Predictions of a model fitted to DFT (not simulated directly)

With ML-r²SCAN, we obtain for In₃Cs (#119) a highest phonon frequency of 176 cm-1.
Calculations on PdInTi₂Ta₂ (#4) with ML-r²SCAN yield a highest phonon frequency of 279 cm-1.
Calculations on Al₃Fe₅ (#55) with ML-r²SCAN yield a highest phonon frequency of 392 cm-1.
Calculations on Sc₃SeF₇ (#206) with ML-r²SCAN+rVV10 yield a highest phonon frequency of 592 cm-1.
Calculations on NbGaMnO₆ (#102) with ML-r²SCAN+U yield a highest phonon frequency of 828 cm-1.
With ML-r²SCAN+rVV10, we obtain for ScNaBaSe₃ (#11) a highest phonon frequency of 293 cm-1.
With ML-r²SCAN+rVV10, we obtain for Pa₂AlCuSe₆ (#146) a highest phonon frequency of 291 cm-1.
Calculations on ZnP4O11 (P-1) with ML-r²SCAN yield a highest phonon frequency of 1398 cm-1.
With ML-r²SCAN, we obtain for Ti5Tl4CO18 (Amm2) a highest phonon frequency of 1331 cm-1.
With ML-r²SCAN+U, we obtain for BiNbMnO₆ (#8) a highest phonon frequency of 836 cm-1.
With ML-r²SCAN+rVV10, we obtain for GeNi₂Se₄ (#126) a highest phonon frequency of 304 cm-1.
With ML-r²SCAN+rVV10, we obtain for Ga₆In₂Al₃BSb₁₂ (#119) a highest phonon frequency of 467 cm-1.
Calculations on Ag2CdGeSeS3 (Cm) with ML-r²SCAN yield a highest phonon frequency of 392 cm-1.
With ML-r²SCAN, we obtain for Zr₂LuF₁₁ (#72) a highest phonon frequency of 689 cm-1.
With ML-r²SCAN+rVV10, we obtain for TlGaSrS₄ (#125) a highest phonon frequency of 389 cm-1.
Calculations on calcium bromide iodide (#146) with ML-r²SCAN+rVV10 yield a highest phonon frequency of 245 cm-1.
With ML-r²SCAN+rVV10, we obtain for BiFeCaBa (#216) a highest phonon frequency of 193 cm-1.
Calculations on Ga3As2PO12 (P1) with ML-r²SCAN yield a highest phonon frequency of 1141 cm-1.
Calculations on MgMnVP₂O₈F₂ (#2) with ML-r²SCAN+U yield a highest phonon frequency of 1181 cm-1.
Calculations on olivine-type MgCaGeO₄ with ML-r²SCAN yield a highest phonon frequency of 841 cm-1.
With ML-r²SCAN+rVV10, we obtain for CsSBr₂ (#5) a highest phonon frequency of 473 cm-1.
With ML-r²SCAN+rVV10, we obtain for AuCdCsS₂ (#54) a highest phonon frequency of 350 cm-1.
Calculations on Ga₇W₃ (#229) with ML-r²SCAN yield a highest phonon frequency of 267 cm-1.
With ML-r²SCAN+rVV10, we obtain for Cs₃SbSe₃ (#198) a highest phonon frequency of 222 cm-1.
With ML-r²SCAN, we obtain for AgHIF₇ (#2) a highest phonon frequency of 2833 cm-1.
With ML-r²SCAN, we obtain for Mg₂K₂TeO₆ (#12) a highest phonon frequency of 697 cm-1.
With ML-r²SCAN, we obtain for Bi3(WO6)(BO3) (P63) a highest phonon frequency of 1364 cm-1.
With ML-r²SCAN+U, we obtain for VBa₂O₃ (#164) a highest phonon frequency of 556 cm-1.
Calculations on Zn3HgS4 (P-43m) with ML-r²SCAN+rVV10 yield a highest phonon frequency of 334 cm-1.
Calculations on WAlSr₂O₆ (#139) with ML-r²SCAN+U yield a highest phonon frequency of 865 cm-1.
With ML-r²SCAN, we obtain for Mg₂DyLiSiO₆ (#141) a highest phonon frequency of 1017 cm-1.
With ML-r²SCAN, we obtain for Rh₆IrCo₂Ga₃Nb₇ (#160) a highest phonon frequency of 277 cm-1.